Surrogate-model predictions for real and hypothetical materials (not simulated directly):

ML-DFT (r2SCAN) predicts that the NbHf/a-Al₂O₃ interface (remark: a learned potential made the glass; this method failed a lab check) has an effective work function of 3.73 eV. ML-DFT (r2SCAN) predicts that the SbIn/a-Al₂O₃ interface, interfacial oxygen 7 nm⁻² (remark: a learned potential made the glass; this method failed a lab check) has an effective work function of 5.05 eV. ML-DFT (r2SCAN) predicts that NiZr on amorphous HfO2 (remark: a learned potential made the glass; this method failed a lab check) has an effective work function of 3.56 eV. ML-DFT (r2SCAN) predicts that the crystalline VWC₂/a-Al₂O₃ interface (remark: a learned potential made the glass; this method failed a lab check) has an effective work function of 4.27 eV. ML-DFT (r2SCAN) predicts that the Sr/a-Al₂O₃ interface (remark: a learned potential made the glass; this method failed a lab check) has an effective work function of 3.28 eV. ML-DFT (r2SCAN) gives the Mg₃Ir/a-HfO₂ interface (remark: a learned potential made the glass; this method failed a lab check) an effective work function of 3.31 eV. ML-DFT (r2SCAN) predicts that the Bi₃V/a-ZrO₂ interface (remark: a learned potential made the glass; this method failed a lab check) has an effective work function of 4.29 eV. ML-DFT (r2SCAN) gives AuCu on amorphous HfO2 (remark: a learned potential made the glass; this method failed a lab check) an effective work function of 4.43 eV. ML-DFT (r2SCAN) predicts that TiSi on amorphous ZrO2 (remark: a learned potential made the glass; this method failed a lab check) has an effective work function of 3.87 eV. ML-DFT (r2SCAN) gives the Mo₃Ga/a-Al₂O₃ interface (remark: a learned potential made the glass; this method failed a lab check) an effective work function of 4.07 eV. ML-DFT (r2SCAN) predicts that the largely disordered LaRu/a-HfO₂ interface (remark: a learned potential made the glass; this method failed a lab check) has an effective work function of 3.37 eV. ML-DFT (r2SCAN) gives the ZnZr/a-ZrO₂ interface (remark: a learned potential made the glass; this method failed a lab check) an effective work function of 3.75 eV.